These calculated values have been blurred a little, so none is exact

When Ar interstitial migration in θ-alumina (q=0) is calculated with approximate HSE06, the migration barrier along [0 1 0] is 0.02 eV. We ran approximate r²SCAN on Re migration by the vacancy mechanism in Co (P63/mmc) (hcp, on Co's site, paired with a vacancy of Co) and found that its migration energy (Em) for three-dimensional transport is 0.47 eV. We ran approximate r²SCAN on Pd migration by the interstitial mechanism in YOF (R-3m) (rhombohedral, charge 0) and found that its migration barrier in the (0 0 1) plane is 1.3 eV. We ran approximate r²SCAN on Au migration by the interstitial mechanism in Y3Al5O12 (Ia-3d) (garnet, charge +1) and found that its migration energy (Em) for three-dimensional transport is 0.74 eV. We ran approximate r²SCAN on vacancy-mediated Zr diffusion on the In sublattice in bixbyite indium oxide (q=-2) and found that its migration energy (Em) for three-dimensional transport is 2.8 eV. When vacancy-mediated Au diffusion on the Nb sublattice in bcc niobium is calculated with approximate r²SCAN, the migration energy (Em) for three-dimensional transport is 1.64 eV. When Al interstitial migration in bixbyite scandium oxide (q=+3) is calculated with approximate HSE06, the migration energy (Em) for three-dimensional transport is 1.56 eV. When Mg interstitial migration in diamond-cubic germanium (q=+2) is calculated with approximate r²SCAN, the migration energy (Em) for three-dimensional transport is 0.8 eV. We ran approximate r²SCAN on Pd interstitial migration in ordered zinc-blende Si0.5Ge0.5 (q=0) and found that its migration energy (Em) for three-dimensional transport is 0.56 eV. When Mn migration by the vacancy mechanism in Cu (Fm-3m) (fcc, on Cu's site, paired with a vacancy of Cu) is calculated with approximate r²SCAN, the migration energy (Em) for three-dimensional transport is 0.45 eV. When Ga migration by the interstitial mechanism in GeO2 (P3121) (α-quartz, charge +3) is calculated with approximate r²SCAN, the migration barrier along [0 0 1] is 0.24 eV. We ran approximate HSE06 on Ni interstitial migration in zinc-blende gallium phosphide (q=0) and found that its migration energy (Em) for three-dimensional transport is 0.64 eV. When Si interstitial migration in zinc-blende cadmium telluride (q=+2) is calculated with approximate r²SCAN, the migration energy (Em) for three-dimensional transport is 1.21 eV. We ran approximate r²SCAN on Ti interstitial migration in zinc-blende boron arsenide (q=0, unpaired electrons: 2) and found that its migration energy (Em) for three-dimensional transport is 2.99 eV. We ran approximate r²SCAN on vacancy-mediated Ta diffusion on the Al sublattice in fcc aluminum and found that its migration energy (Em) for three-dimensional transport is 2.71 eV. When Co interstitial migration in orthorhombic yttrium fluoride (q=0, unpaired electrons: 1) is calculated with approximate HSE06, the migration barrier along [0 1 0] is 0.02 eV.